BaNiP₂O₇ (space group P2₁/c, monoclinic) was studied in ML-r2SCAN+U (remark: without LO-TO splitting), where its highest zone-center phonon frequency equals 1220 cm⁻¹.
Er₄Cu₄SiP₇ (space group P-3m1, trigonal) was studied in ML-r2SCAN+rVV10 (remark: without LO-TO splitting), where its highest zone-center phonon frequency equals 446 cm⁻¹.
KCo₆O₁₂ (space group I4/m, tetragonal) was studied in ML-r2SCAN+U (remark: without LO-TO splitting), where its highest zone-center phonon frequency equals 742 cm⁻¹.
ZrZnCdSi₂ (space group Immm, orthorhombic) was studied in ML-r2SCAN (remark: without LO-TO splitting), where its highest zone-center phonon frequency equals 372 cm⁻¹.
Fe₄O₃F₅ (space group Cmce, orthorhombic) was studied in ML-r2SCAN+U (remark: without LO-TO splitting), where its highest zone-center phonon frequency equals 736 cm⁻¹.
Within ML-r2SCAN, Fe₅Al₂B (space group I4/mcm, tetragonal) (remark: without LO-TO splitting) is found to have a highest zone-center phonon frequency of 603 cm⁻¹.
Within ML-r2SCAN, Sr2In2O5 (space group Ima2) (remark: without LO-TO splitting) is found to have a highest zone-center phonon frequency of 665 cm⁻¹.
Within ML-r2SCAN+rVV10, TeAs₈Se₇O₄ (space group Pm, monoclinic) (remark: without LO-TO splitting) is found to have a highest zone-center phonon frequency of 717 cm⁻¹.
Within ML-r2SCAN, MnSn (space group P2₁3, cubic) (remark: without LO-TO splitting) is found to have a highest zone-center phonon frequency of 217 cm⁻¹.
Within ML-r2SCAN, Ba₂Y(BO₃)₂Cl (space group P2₁/m, monoclinic) (remark: without LO-TO splitting) is found to have a highest zone-center phonon frequency of 1346 cm⁻¹.
Within ML-r2SCAN, CaSnSbS₆ (space group P-31c, trigonal) (remark: without LO-TO splitting) is found to have a highest zone-center phonon frequency of 352 cm⁻¹.
Na2Te3O7 (space group P-1) was studied in ML-r2SCANh (remark: without LO-TO splitting), where its highest zone-center phonon frequency equals 813 cm⁻¹.
Within ML-r2SCAN+rVV10, SrBe₄ZrO₇ (space group P6₃mc, hexagonal) (remark: without LO-TO splitting) is found to have a highest zone-center phonon frequency of 962 cm⁻¹.
ErY₂CuO₆ (space group C2/m, monoclinic) was studied in ML-r2SCANh (remark: without LO-TO splitting), where its highest zone-center phonon frequency equals 655 cm⁻¹.
Within ML-r2SCAN+rVV10, Si₁₂H₁₆AgBF₄N₄O₂ (space group P-4, tetragonal) (remark: without LO-TO splitting) is found to have a highest zone-center phonon frequency of 2981 cm⁻¹.
Y₇Th₂In₃Sb₂N₄ (space group P-1, triclinic) was studied in ML-r2SCAN (remark: without LO-TO splitting), where its highest zone-center phonon frequency equals 499 cm⁻¹.
C₂₂H₁₈O₈Zn (space group C2, monoclinic) was studied in ML-r2SCAN+rVV10 (remark: without LO-TO splitting), where its highest zone-center phonon frequency equals 3472 cm⁻¹.
Within ML-r2SCAN+rVV10, HgGaAlTe₂S₂ (space group P1, triclinic) (remark: without LO-TO splitting) is found to have a highest zone-center phonon frequency of 414 cm⁻¹.
Within ML-r2SCAN, Pb3ZrF10 (space group Cmcm) (remark: without LO-TO splitting) is found to have a highest zone-center phonon frequency of 540 cm⁻¹.
Within ML-r2SCAN+rVV10, Cs₂SrThSe₄ (space group P2/m, monoclinic) (remark: without LO-TO splitting) is found to have a highest zone-center phonon frequency of 189 cm⁻¹.
MgNi3Ga2 (space group P-3m1) was studied in ML-r2SCAN (remark: without LO-TO splitting), where its highest zone-center phonon frequency equals 290 cm⁻¹.
ScRuSn (space group P-62m, hexagonal) was studied in ML-r2SCAN (remark: without LO-TO splitting), where its highest zone-center phonon frequency equals 259 cm⁻¹.
Ga₃Bi₄H₃ (space group Cmc2₁, orthorhombic) was studied in ML-HSEsol (remark: without LO-TO splitting), where its highest zone-center phonon frequency equals 1884 cm⁻¹.
NbRhP (space group P-62m) was studied in ML-r2SCAN (remark: without LO-TO splitting), where its highest zone-center phonon frequency equals 387 cm⁻¹.